Approximate values: calculated results with some random noise added.

The approximate HSE06 result for the transition level below conduction band (+2/0) of the Sn-Hf pair (Sn_Ga–Hf_Ga) in beta-Ga₂O₃ (C2/m, no. 12) (remark: at or just beyond a band edge in HSE06) is -0.36 eV.
The approximate HSE06 with spin–orbit coupling electron barrier from the first layer into the second for the interface of AlAs₁₋ₓSbₓ (x = 0.8125) with InₓGa₁₋ₓAs (x = 0.9375) (substrate: InAs(001)) is -1.36 eV.
The approximate r2SCAN+rVV10 value of the work of separation for Rh(111) on Sn-terminated CaSnO₃(010) (remark: this method failed a lab check: a work of adhesion's change between two substrates) is 2.48 J/m².
For reference, the approximate r²SCAN solute-vacancy binding energy (positive if they attract) for Mg migration by the vacancy mechanism in Nb (Im-3m, bcc, on Nb's site, paired with a vacancy of Nb) is 0.33 eV.
For In on Hf's site next to N on O's site in monoclinic HfO2 (P21/c), we find the approximate r²SCAN lowest energy found relative to the nearest pair (charge -2, 4.45 Å apart) to be about 0.3 eV.
[approximate r²SCAN] The segregation energy per defect for the Ru (10-13) grain boundary with substitutional O at the loose site is -0.02 eV.
The approximate r²SCAN free energy of segregation to grain boundaries for Te in Ru at 400 K is about -0.9 eV.
For the N-Mg pair (N_O–Mg_Hf) in ordered Hf₀.₅Zr₀.₅O₂ (Pc, no. 7, ordered mixed crystal) (remark: the host may rearrange around Mg_Hf–N_O(0); the host may rearrange around Mg_Hf(0)), we find the approximate HSE06 binding energy (positive if they attract) (between neutral defects) to be 3.47 eV.
Within approximate HSE06, the binding energy (positive if they attract) (Hf_Si(0) + P_Si(-1) → Hf_Si–P_Si(-1)) for the P-Hf pair (P_Si–Hf_Si) in low quartz (SiO₂) (remark: Hf_Si–P_Si(-1) has rearranged away from the named sites; the host may rearrange around Hf_Si–P_Si(-1)) comes to about 1.4 eV.
The short answer is that the approximate HSE06 segregation energy (from the interior of Si0.5Ge0.5) for the H interstitial at the interface between Si₀.₅Ge₀.₅ and the Si(111) substrate (1.95×10¹⁴/cm²) (remark: the alloy is an ordered stand-in) is about -0.01 eV.
For reference, the approximate r²SCAN binding energy (positive if they attract) (Zn_Ga(-1) + Zn_Ga(-1) → Zn_Ga–Zn_Ga(-2)) for Zn on Ga's site next to Zn on Ga's site in zinc-blende GaAs (F-43m) is -0.85 eV.
The approximate r2SCAN+rVV10 with HSE06 band edges value of the electron barrier for B1 LuN(100) with a Fe2P-type Pd₂Si(10-10) overlayer (remark: this method failed a lab check: a barrier's change between two metals on one substrate) is -0.36 eV.
